Estimated by a model fitted to DFT

Crystal; Functional; Remark; Result
body-centered tetragonal In(001) deposited on cubic CdTe(110); estimated r²SCAN+rVV10; this method failed a lab check: work of separation; separation work 0.49 J/m^2
Ru(0001) on top of TaB(101) (CrB structure); estimated r²SCAN+rVV10; this method has passed no lab check, and failed one on pairs that react; ideal work of separation (W_sep) 4.63 J/m^2
tetragonal Ti3Ge(110) deposited on cubic ScPtSb(110); estimated r²SCAN+rVV10; this method failed a lab check: work of separation; separation work 2.27 J/m^2
P63/mmc LiNbO2(0001) on R-3c CaCO3(10-11); estimated r²SCAN+rVV10; -; separation work 1.05 J/m^2
rutile RuO2(100) deposited on cubic CuBr(110); estimated r²SCAN+rVV10; this method failed a lab check: work of separation; separation work 0.67 J/m^2
body-centered tetragonal In(101) deposited on scheelite-type ZrGeO4(001); estimated r²SCAN+rVV10; this method failed a lab check: work of separation; separation work 0.51 J/m^2
cubic LaPt2(111) deposited on hexagonal Co(0001); estimated r²SCAN+rVV10; -; separation work 3.17 J/m^2
pyrochlore Bi2Ru2O7(110) deposited on α-Th(110); estimated r²SCAN+rVV10; -; separation work 6.1 J/m^2